# A fitted model's guesses for possibly hypothetical materials

Crystal  Symmetry  Case  Functional  Remark  Result
Mg2(CN2)3  P31  -  ML-DFT (r2SCAN)  -  mean electron mass 1.6 electron masses
trigonal SnIn4GeS2  P3m1  -  ML-DFT (r2SCAN)  -  bulk modulus 45 GPa
tetragonal PbGa2ZnPd4  P4/mmm  (102) facet  ML-DFT (r2SCAN)  -  adsorption energy of H by r2SCAN -0.1 eV
monoclinic BaMo2O12As2  P2_1/c  -  ML-DFT (r2SCAN)  without LO-TO splitting  top optical phonon 1004 cm⁻¹
rhombohedral Pb4CaSe5  R-3  -  ML-DFT (r2SCAN)  -  electronic permittivity by r2SCAN 12
Ti14Si7NiOs21W  P4/mmm  -  ML-DFT (r2SCAN)  -  plasma frequency 2.2 eV
amorphous Si0.82Nb0.18O2.09  -  -  ML-r2SCAN with HSE06's shift  a learned potential made the glass; this method failed a lab check  predicted Tauc gap 5.1 eV
tetragonal MnKN  P4/nmm  -  ML-r2SCAN+rVV10  -  energy of formation -0.3 eV per atom
trigonal V2BiK2RbO8  P-3m1  (10-11) facet  ML-DFT (r2SCAN)  -  ionization potential 5.2 eV
BaSbSe3  P212121  -  ML-DFT (r2SCAN)  -  mean lattice thermal conductivity with one isotope of each element at 300 K by the Boltzmann equation in r2SCAN 0.5 W/(m K)
Pt(111) coating on Ti-terminated Ti2SC(0001)  -  -  ML-r2SCAN+rVV10  this method failed a lab check  work of separation 5.9 J/m²
tetragonal MgAg2O4  I4_1/a  -  ML-r2SCAN+rVV10  -  mean electron mass 1.8 electron masses
Ba8CaSc3Nb4O24  Pm-3m  neutral O vacancy, O-rich  ML-DFT (r2SCAN)  -  defect formation energy 0.1 eV
LiAgF6  R-3  -  ML-r2SCAN and HSE06  -  electronic permittivity 3.1
monoclinic Ag4Zn2Al4Sc10Ba3  P2_1/m  (001) facet  ML-DFT (r2SCAN)  -  work function 2.0 eV
Fd-3m Gd2Ti2O7(110) on I-42d CuInSe2(101)  -  -  ML-r2SCAN+rVV10 with HSE06 band edges  4f levels left out  valence offset (film less substrate) -2.7 eV